Approximate values from a learned model for real and hypothetical materials (not simulated directly)

We ran an ML model of the study of a defect (r2SCAN, against HSE06's band edges) on vanadium substituting for Ru in Na2RuO4 in P2_1/c (remark: further charges may be stable) and found that its defect formation enthalpy at mid-gap E_F under the growth conditions most favourable to the defect is 0.69 eV.

We ran ML-r2SCAN with HSE06 band edges on Rb vacancy in Rb2Na4S3 in C2/m (in the growth that favours it most) (remark: further charges may be stable) and found that its formation energy (E_F = E_g/2) is 0.33 eV.

When S_{La} in La4In2S9 in P-3c1 (under the most favorable growth conditions for the defect) is calculated with ML-r2SCAN+rVV10 with HSE06 band edges (remark: further charges may be stable), the formation energy (E_F = E_g/2) is 1.62 eV.

We ran ML-r2SCAN with HSE06 band edges on N_{O} in scandium disilicate in C2/m (under the most favorable growth conditions for the defect) (remark: further charges may be stable) and found that its formation energy (E_F = E_g/2) is 1.97 eV.

When Ge on S's site in PdS in P42/m (in the growth that favours it most) is calculated with ML-r2SCAN with HSE06 band edges (remark: further charges may be stable), the formation energy (E_F = E_g/2) is 1.16 eV.

We ran an ML model of the study of a defect (r2SCAN, against HSE06's band edges, with one trapped carrier's self-interaction removed) on Co_{i} in Ba2GaNbO6 in Fm-3m (remark: further charges may be stable) and found that its defect formation enthalpy at mid-gap E_F under the growth conditions most favourable to the defect is 3.53 eV.

When Rh_{Ga} in CuHg2GaTe4 in I-4 (under the most favorable growth conditions for the defect) is calculated with ML-r2SCAN with HSE06 band edges (remark: further charges may be stable), the formation energy (E_F = E_g/2) is 1.50 eV.

When Al_{Si} in zinc metasilicate in C2/c (under the most favorable growth conditions for the defect) is calculated with ML-r2SCAN with HSE06 band edges (remark: further charges may be stable), the formation energy (E_F = E_g/2) is 0.84 eV.

We ran ML-r2SCAN with HSE06 band edges on Pd_{Sr} in Sr4Hf3SnO12 in P-1 (under the most favorable growth conditions for the defect) (remark: further charges may be stable) and found that its formation energy (E_F = E_g/2) is 1.75 eV.

When Co_{In} in Ag3InAl2Se6 in I-4 is calculated with an ML model of the study of a defect (r2SCAN+rVV10, against HSE06's band edges) (remark: further charges may be stable), the defect formation enthalpy at mid-gap E_F under the growth conditions most favourable to the defect is 0.44 eV.

We ran ML-r2SCAN with HSE06 band edges on O_{i} in Al3NbO6 in P2_1/c (under the most favorable growth conditions for the defect) (remark: further charges may be stable) and found that its formation energy (E_F = E_g/2) is 2.47 eV.

We ran ML-r2SCAN+rVV10 with HSE06 band edges on Li_{i} in Ge2TeSe in Pm (under the most favorable growth conditions for the defect) (remark: further charges may be stable) and found that its formation energy (E_F = E_g/2) is 1.25 eV.

When Te_{As} in SrAs2 in I4_122 (under the most favorable growth conditions for the defect) is calculated with ML-r2SCAN with HSE06 band edges (remark: further charges may be stable), the formation energy (E_F = E_g/2) is 1.35 eV.

We ran ML-r2SCAN with HSE06 band edges on Vac_{B} in LiMgB13C in Ima2 (under the most favorable growth conditions for the defect) (remark: further charges may be stable) and found that its formation energy (E_F = E_g/2) is 2.59 eV.

When Cu_{i} in hafnium oxide in P2_1/c (under the most favorable growth conditions for the defect) is calculated with ML-r2SCAN with HSE06 band edges (remark: further charges may be stable), the formation energy (E_F = E_g/2) is 2.82 eV.

When Be_{B} in Sc2B3N5 in P2_1/c (under the most favorable growth conditions for the defect) is calculated with ML-r2SCAN+rVV10 with HSE06 band edges (remark: further charges may be stable), the formation energy (E_F = E_g/2) is 1.08 eV.

When Li on Cd's site in Ca5Cd2Ni5O12 in Cc (in the growth that favours it most) is calculated with ML-r2SCAN with HSE06 band edges (remark: further charges may be stable), the formation energy (E_F = E_g/2) is -0.42 eV.

We ran an ML model of the study of a defect (r2SCAN, against HSE06's band edges) on Cu_{i} in BiVSiO6 in P-1 (remark: further charges may be stable) and found that its defect formation enthalpy at mid-gap E_F under the growth conditions most favourable to the defect is 0.62 eV.

We ran ML-r2SCAN+rVV10 with HSE06 band edges on Fe on Co's site in AgNiCoGeSe4 in I-4 (in the growth that favours it most) (remark: further charges may be stable) and found that its formation energy (E_F = E_g/2) is 0.31 eV.

When Sn_{As} in iridium triarsenide in Im-3 (under the most favorable growth conditions for the defect) is calculated with ML-r2SCAN with HSE06 band edges (remark: further charges may be stable), the formation energy (E_F = E_g/2) is -0.18 eV.

We ran ML-r2SCAN with HSE06 band edges on Pb_{i} in PbZn(OH)6 in R-3 (under the most favorable growth conditions for the defect) (remark: further charges may be stable) and found that its formation energy (E_F = E_g/2) is 2.11 eV.

When Si_{V} in TiV2O7 in Pa-3 is calculated with an ML model of the study of a defect (r2SCAN, against HSE06's band edges, with one trapped carrier's self-interaction removed) (remark: further charges may be stable), the defect formation enthalpy at mid-gap E_F under the growth conditions most favourable to the defect is 1.20 eV.

We ran ML-r2SCAN with HSE06 band edges on Vac_{Y} in Y2SnS5 in Pbam (under the most favorable growth conditions for the defect) (remark: further charges may be stable) and found that its formation energy (E_F = E_g/2) is 2.19 eV.

When N_{S} in bismuth sulfide in P23 (under the most favorable growth conditions for the defect) is calculated with ML-r2SCAN with HSE06 band edges (remark: further charges may be stable), the formation energy (E_F = E_g/2) is 2.94 eV.